Learned estimates of DFT results for known or invented materials.

We ran ML-r2SCAN+rVV10 on triclinic FeB7H8O16 [P-1, no. 2] and found that its estimated band gap is 2.30 eV.